| compound | method | remark | n-type barrier height [eV] |
|---|---|---|---|
| Nb5Si3 on 4H-SiC(000-1) | ML-r2SCAN with HSE06 band edges | this method failed a lab check | 1.45 |